Machine-learning estimates, not calculations

| crystal | space group | system | functional | remark | result |
|---|---|---|---|---|---|
| zircon-type hafnium silicate | - | P$_{\mathrm{Hf}}$–Sr$_{\mathrm{Si}}$ pair | ML-HSE | shallow levels aren't counted | trap level E$_t$ − E$_v$ (2+/+) 0.79 eV |
| gallium nitride | - | B$_{\mathrm{Ga}}$–W$_{\mathrm{Ga}}$ pair | ML-HSE | - | E$_{bind}$ for B$_{\mathrm{Ga}}^{×}$ + W$_{\mathrm{Ga}}^{×}$ → (B$_{\mathrm{Ga}}$–W$_{\mathrm{Ga}}$)$^{×}$ (isolated defects minus complex) 0.27 eV |
| aluminum nitride | - | Zr$_{\mathrm{Al}}$–Fe$_{\mathrm{i}}$ pair | ML-estimated HSE | - | E$_{bind}$ for Zr$_{\mathrm{Al}}^{×}$ + Fe$_{\mathrm{i}}^{×}$ → (Zr$_{\mathrm{Al}}$–Fe$_{\mathrm{i}}$)$^{×}$ (isolated defects minus complex) 0.84 eV |
| diamond-cubic Ge | Fd-3m | Sb on Ge's site next to interstitial Cr | surrogate HSE | - | E$_{bind}$ for E$_F$ at midgap (isolated defects minus complex) -0.18 eV |
| beta-gallium oxide | C2/m | C$_{\mathrm{O}}$–Mn$_{\mathrm{i}}$ pair | ML-predicted HSE | - | E$_{bind}$ for C$_{\mathrm{O}}^{×}$ + Mn$_{\mathrm{i}}^{••}$ → (C$_{\mathrm{O}}$–Mn$_{\mathrm{i}}$)$^{••}$ (isolated defects minus complex) 0.79 eV |
| h-BN | P63/mmc | As on B's site next to N on B's site | ML-estimated HSE | shallow levels aren't counted | trap level E$_t$ − E$_v$ (-/2-) 5.35 eV |
| monoclinic hafnium oxide | - | Mo$_{\mathrm{Hf}}$–Ta$_{\mathrm{Hf}}$ pair | surrogate HSE | - | E$_{bind}$ for Mo$_{\mathrm{Hf}}^{×}$ + Ta$_{\mathrm{Hf}}^{×}$ → (Mo$_{\mathrm{Hf}}$–Ta$_{\mathrm{Hf}}$)$^{×}$ (isolated defects minus complex) 0.23 eV |
| IGZO | P2/m | Fe$_{\mathrm{In}}$–Te$_{\mathrm{O}}$ pair, long-range-ordered alloy | ML-estimated HSE | - | E$_{bind}$ for neutral defects (isolated defects minus complex) 0.5 eV |
| carbon | Fd-3m | complex of the vacancy and an interstitial vanadium atom | estimated HSE | - | E$_{bind}$ for V$_{\mathrm{C}}^{×}$ + vanadium$_{\mathrm{i}}^{•}$ → (V$_{\mathrm{C}}$–vanadium$_{\mathrm{i}}$)$^{•}$ (isolated defects minus complex) 7.33 eV |
| alpha-quartz GeO2 | P3121 | Ba on Ge's site next to F on O's site | ML-HSE | shallow levels aren't counted | trap level E$_t$ − E$_v$ (0/-) 2.07 eV |
| diamond cubic Si | Fd-3m | Ge on Si's site next to Ti on Si's site | ML-estimated HSE | - | E$_{bind}$ for Ge$_{\mathrm{Si}}^{×}$ + Ti$_{\mathrm{Si}}^{×}$ → (Ge$_{\mathrm{Si}}$–Ti$_{\mathrm{Si}}$)$^{×}$ (isolated defects minus complex) 0.08 eV |
| alpha-Al2O3 | R-3c | Cd on Al's site next to interstitial H | ML-estimated HSE | shallow levels aren't counted | trap level E$_t$ − E$_v$ (2+/+) 0.25 eV |
| HZO | Pc | Ga$_{\mathrm{Zr}}$–Se$_{\mathrm{O}}$ pair, long-range-ordered alloy | surrogate HSE | shallow levels aren't counted | trap level E$_t$ − E$_v$ (3+/+) 1.59 eV |
| zinc-blende silicon carbide | - | Ge$_{\mathrm{C}}$–Zn$_{\mathrm{C}}$ pair | ML-estimated HSE | - | E$_{bind}$ for Ge$_{\mathrm{C}}^{×}$ + Zn$_{\mathrm{C}}^{×}$ → (Ge$_{\mathrm{C}}$–Zn$_{\mathrm{C}}$)$^{×}$ (isolated defects minus complex) 0.46 eV |
| alpha-quartz SiO2 | P3221 | Sc on Si's site next to interstitial O | surrogate HSE | - | E$_{bind}$ for neutral defects (isolated defects minus complex) 1.89 eV |
| wurtzite BeO | P63mc | N on O's site next to a vacancy of Be | estimated HSE | - | E$_{bind}$ for N$_{\mathrm{O}}^{×}$ + V$_{\mathrm{Be}}$′ → (N$_{\mathrm{O}}$–V$_{\mathrm{Be}}$)′ (isolated defects minus complex) 1.93 eV |
| tetragonal strontium titanate | I4/mcm | Li$_{\mathrm{Ti}}$–F$_{\mathrm{i}}$ pair | ML-HSE | - | E$_{bind}$ for Li$_{\mathrm{Ti}}$′′′ + F$_{\mathrm{i}}$′ → (Li$_{\mathrm{Ti}}$–F$_{\mathrm{i}}$)′′′′ (isolated defects minus complex) 0.2 eV |
| β-silicon nitride | P6$_3$/m | complex of a selenium-on-nitrogen substitution and an interstitial vanadium atom | ML-HSE | shallow levels aren't counted | trap level E$_t$ − E$_v$ (2+/+) 2.68 eV |
| rhombohedral lanthanum aluminate | R-3c | B$_{\mathrm{La}}$–Sc$_{\mathrm{Al}}$ pair | ML-HSE | - | E$_{bind}$ for B$_{\mathrm{La}}^{×}$ + Sc$_{\mathrm{Al}}^{×}$ → (B$_{\mathrm{La}}$–Sc$_{\mathrm{Al}}$)$^{×}$ (isolated defects minus complex) 0.45 eV |
| zinc oxide | - | Cl$_{\mathrm{O}}$–Co$_{\mathrm{i}}$ pair | ML-predicted HSE | - | E$_{bind}$ for neutral defects (isolated defects minus complex) -0.64 eV |
| gallium arsenide | - | C$_{\mathrm{Ga}}$–Ti$_{\mathrm{Ga}}$ pair | ML-predicted HSE | - | E$_{bind}$ for E$_F$ at midgap (isolated defects minus complex) 0.14 eV |
| cadmium telluride | - | Ti$_{\mathrm{Cd}}$–V$_{\mathrm{Cd}}$ pair | surrogate HSE | - | E$_{bind}$ for Ti$_{\mathrm{Cd}}^{•}$ + V$_{\mathrm{Cd}}$′′ → (Ti$_{\mathrm{Cd}}$–V$_{\mathrm{Cd}}$)′ (isolated defects minus complex) 0.66 eV |
| cubic calcium fluoride | - | O$_{\mathrm{F}}$–C$_{\mathrm{i}}$ pair | ML-estimated HSE | - | E$_{bind}$ for O$_{\mathrm{F}}^{×}$ + C$_{\mathrm{i}}^{•••}$ → (O$_{\mathrm{F}}$–C$_{\mathrm{i}}$)$^{•••}$ (isolated defects minus complex) 3.28 eV |
| cubic scandium oxide | Ia-3 | Al$_{\mathrm{Sc}}$–Cu$_{\mathrm{i}}$ pair | estimated HSE | - | E$_{bind}$ for Al$_{\mathrm{Sc}}^{×}$ + Cu$_{\mathrm{i}}^{••}$ → (Al$_{\mathrm{Sc}}$–Cu$_{\mathrm{i}}$)$^{••}$ (isolated defects minus complex) 0.63 eV |